* trigonal Sb2Te(0001) grown on 4H SiC(10-10): ML-r2SCAN+rVV10 (remark: this method failed a lab check) interfacial work of separation 1.54 J m⁻²
* La3MnFeSe7 (P63), (10-10) surface, from the bulk band edges: ML-DFT-r2SCAN ionization potential 5.16 eV
* Cu24Al7Ge (Imm2): ML-DFT-r2SCAN E_form -0.15 eV/atom
* Ag2P2O7 (C2/m), Ag_{P} center: ML-r2SCAN with HSE06 band edges (remark: further charges may be stable) trap level Et − Ev (0/+) 0.52 eV
* Rb2CaPb2UO9(10-10) (P-3m1): ML-DFT-r2SCAN ionization potential 5.92 eV
* La3NiPd(20-1) (C2/m): ML-DFT-r2SCAN electron work function 2.74 eV
* La5SiSn2 (P-3m1): ML-DFT-r2SCAN predicted energy gap 0.00 eV
* LiLa2Al2Sn4Ge2Ir2 (Pm): ML-DFT-r2SCAN predicted energy gap 0.00 eV
* Pd(100) contact to 1L BiOI: ML-r2SCAN+rVV10 unrelaxed work of adhesion 1.08 J m⁻²
* Tl3Nb4O12 (R-3m): ML-DFT-r2SCAN shear modulus 70 GPa
* NaMgIrH6 (R-3m): ML-DFT-r2SCAN bulk elastic modulus 39.2 GPa
* Si0.15625Ge0.84375/Si0.71875Ge0.28125 on Si(001): ML-HSE06 + SOC (remark: this method failed a lab check) valence band offset Ev(Si0.15625Ge0.84375) − Ev(Si0.71875Ge0.28125) 0.59 eV
* β-In0.25Ga1.75O3/β-Al0.25In0.25Ga1.5O3 on β-Al0.5In0.25Ga1.25O3(−201): an ML model of a dielectric-dependent hybrid + SOC (remark: this method failed a lab check) conduction band offset Ec(β-Al0.25In0.25Ga1.5O3) − Ec(β-In0.25Ga1.75O3) 0.15 eV
* NbCoRh (P21): ML-DFT-r2SCAN bulk elastic modulus 219 GPa
* LiVSe2 (P63/mmc), Se_{V} center, growth conditions giving the lowest defect formation energy: ML-r2SCAN+rVV10 with HSE06 band edges (remark: further charges may be stable) defect formation energy at mid-gap 2.42 eV
* Sr23.3Si18.9Sc1.8O40.9N15.1 glass: ML-DFT-r2SCAN (remark: a learned potential made the glass) per-atom formation energy -2.63 eV/atom